Learned estimates of DFT results for possibly hypothetical materials (not calculations):

Calculations on the In₀.₄₃₇₅Al₀.₁₂₅Ga₀.₄₃₇₅As–In₀.₁₈₇₅Ga₀.₈₁₂₅As₀.₇₅Sb₀.₂₅ heterointerface on a (001) GaAs substrate with ML-HSE06 with spin–orbit coupling (remark: this method failed a lab check) yield a VBM of the first layer relative to the second layer of -0.38 eV.
Calculations on the InₓAl₁₋ₓAs (x = 0.0625)–Ge₁₋ₓSnₓ (x = 0.03125) heterointerface on a (001) Ge substrate with ML-HSE06 with spin–orbit coupling (remark: this method failed a lab check) yield a VBM of the first layer relative to the second layer of -1.20 eV.